Estimated by a model fitted to DFT

Within estimated r2SCAN+rVV10, a P2_1/c SrBiO3(011)/R-3m B6As(0001) stack is found to have a work of separation W_sep of 3.6 J/m^2. Within estimated r2SCAN+rVV10, a Fm-3m Ir(111)/P2_13 CoSi(111) stack is found to have a work of separation W_sep of 4.4 J/m^2. P-3m1 Ti2O(0001) on Fm-3m ZrC(100) was studied in estimated r2SCAN+rVV10, where its work of separation W_sep equals 3.6 J/m^2. Within estimated r2SCAN+rVV10, a Pnma IrSi(101)/Pm-3m MgAu(110) stack is found to have a work of separation W_sep of 2.4 J/m^2. Within estimated r2SCAN+rVV10, an Im-3m Na(100)/Fm-3m Cu(110) stack is found to have a work of separation W_sep of 1.3 J/m^2. Within estimated r2SCAN+rVV10, an Im-3m Mo(100)/P-6m2 MoP(0001) stack is found to have a work of separation W_sep of 5.4 J/m^2. Within estimated r2SCAN+rVV10, a Fm-3m TiN(100)/Pm-3n V3Si(110) stack is found to have a work of separation W_sep of 3.6 J/m^2. Within estimated r2SCAN+rVV10, a Fm-3m LaSb(100)/Pm-3n W(100) stack is found to have a work of separation W_sep of 2.4 J/m^2. Within estimated r2SCAN+rVV10, a P6_3/mmc MnAs(10-10)/Pm-3m Ba3SnO(110) stack is found to have a work of separation W_sep of 1 J/m^2. Within estimated r2SCAN+rVV10, Fm-3m TiC(100) on R-3m CuRhO2(01-12) (remark: this method failed a lab check: work of separation) is found to have a work of separation W_sep of 2.7 J/m^2. Within estimated r2SCAN+rVV10, Fm-3m La(111) on I-42d MgGeP2(110) (remark: this method failed a lab check: work of separation) is found to have a work of separation W_sep of 2.4 J/m^2. Within estimated r2SCAN+rVV10, a R-3m Cs2O(0001)/P-3m1 BaMg2P2(0001) stack is found to have a work of separation W_sep of 0.3 J/m^2. a P2_1/c ZnAs2(100)/Fm-3m KH(100) stack was studied in estimated r2SCAN+rVV10, where its work of separation W_sep equals 0.7 J/m^2. Within estimated r2SCAN+rVV10, I4/mmm Pa(110) on Pmc21 AlInN2(010) [wurtzite (10-10)] (remark: this method failed a lab check: work of separation) is found to have a work of separation W_sep of 4 J/m^2. a Pm-3n Mo3Ga(110)/P6_3/mmc C(0001) stack was studied in estimated r2SCAN+rVV10, where its work of separation W_sep equals 1 J/m^2. Within estimated r2SCAN+rVV10, a Pna2_1 ZnCl2(010)/P4/nmm BiOBr(001) stack is found to have a work of separation W_sep of 0.2 J/m^2. a Cmcm Pd3Te2(010)/P-3m1 Ac2O3(01-11) stack was studied in estimated r2SCAN+rVV10 (remark: this method failed a lab check: work of separation), where its work of separation W_sep equals 1.3 J/m^2. a P4/mbm YB4(001)/Fd-3m LuRh2(100) stack was studied in estimated r2SCAN+rVV10, where its work of separation W_sep equals 4.6 J/m^2. Within estimated r2SCAN+rVV10, an Immm Ti3B4(001)/Fm-3m NiSi2(110) stack is found to have a work of separation W_sep of 3.2 J/m^2. an I4/mmm SrGa4(112)/R-3c LaCuO3(01-12) stack was studied in estimated r2SCAN+rVV10, where its work of separation W_sep equals 3.5 J/m^2. a Fm-3m Al(100)/Cmcm HfSi2(021) stack was studied in estimated r2SCAN+rVV10, where its work of separation W_sep equals 1.9 J/m^2. Within estimated r2SCAN+rVV10, a C2/c Ta6S(001)/P-31m SrSb2O6(10-11) stack (remark: this method failed a lab check: work of separation) is found to have a work of separation W_sep of 4.2 J/m^2. a P-62m Pd2Si(0001)/P4/mmm CoPt(100) stack was studied in estimated r2SCAN+rVV10, where its work of separation W_sep equals 3.6 J/m^2. Within estimated r2SCAN+rVV10, Fm-3m ScB12(110) on P-6m2 WC(11-20) is found to have a work of separation W_sep of 4.6 J/m^2. a P-3m1 SrMg2Sb2(0001)/R-3m KLaTe2(10-11) stack was studied in estimated r2SCAN+rVV10, where its work of separation W_sep equals 0.4 J/m^2. an I4/mmm In(001)/P4/nmm SrHCl(001) stack was studied in estimated r2SCAN+rVV10 (remark: this method failed a lab check: work of separation), where its work of separation W_sep equals 0.2 J/m^2. an In(101)/W2C(101) stack was studied in estimated r2SCAN+rVV10 (remark: this method has passed no lab check, and failed one on pairs that react), where its work of separation W_sep equals 2.5 J/m^2. a Cmcm NbB(010)/Fm-3m Ir(110) stack was studied in estimated r2SCAN+rVV10, where its work of separation W_sep equals 5.7 J/m^2. Within estimated r2SCAN+rVV10, a Pm-3n V3Sb(110)/Pnna GeAsSe(001) stack (remark: this method failed a lab check: work of separation) is found to have a work of separation W_sep of 3.5 J/m^2. a P4_2/mnm MoO2(101)/F-43m BeTe(110) stack was studied in estimated r2SCAN+rVV10 (remark: this method failed a lab check: work of separation), where its work of separation W_sep equals 0.9 J/m^2. a R-3m Y2C(10-14)/Pnma Sr3GeO(010) stack was studied in estimated r2SCAN+rVV10 (remark: this method failed a lab check: work of separation), where its work of separation W_sep equals 1.3 J/m^2. a P4_2/nmc HfO2(001)/Fm-3m SrF2(111) stack was studied in estimated r2SCAN+rVV10, where its work of separation W_sep equals 1.4 J/m^2.